Within ML-r2SCAN, Hf2Pt3Cu [P21, monoclinic] is found to have a compression modulus of 198 GPa.
amorphous Mg49Si43La8 oxynitride with 28% N was studied in an ML model of a learned potential, where its mass density (ρ) equals 3.25 g cm⁻³.